Machine-learned estimates follow: all values approximate what the named method would give, and none is a calculation or measurement. Some random noise has been added.

The table lists the ML-HSE06 pair binding energy (energy cost of separating the pair) for neutral pair from neutral constituents for the complex formed by a substitutional carbon impurity at the oxygen site and a substitutional boron impurity at the titanium site in rutile titania as 3.1 eV.
Checked the ML-HSE06 binding energy for neutral defects (isolated defects minus complex) for Zn on Si's site next to interstitial C in zinc-blende SiGe (F-43m, an ordered alloy) and got 1.34 eV.
We consider Ag at a substitutional site adjacent to Bi at a substitutional site (AgSi–BiSi) in diamond cubic silicon, for which the ML-HSE06 pair binding energy (positive = bound) for neutral defects is 1.28 eV.
For a defect pair of a substitutional Na impurity and Ru in an interstitial position in germanium, the E_bind (neutral defects, isolated defects minus complex) at the ML-HSE06 level of theory is 2.3 eV.
The ML-HSE06 number for the binding energy (positive if they attract) (between neutral defects) of boron in an interstitial position next to tantalum in an interstitial position in ZB InP is 2.21 eV.
Applied to a pair made of a hafnium interstitial defect and a gallium vacancy in zinc-blende GaP (F-43m), ML-HSE06 gives the complex binding energy (neutral defects, positive if bound) as 5.7 eV.
At the ML-r²SCAN level, the relaxed adhesion energy (work per area to split the interface, minimized over which surface keeps the impurity) for TiSi2(010) (C54 structure) covered first with 2.5 atoms of boron per square nanometre and then with Ta(110) (remark: not checked against measurements) is 4.04 J/m^2.
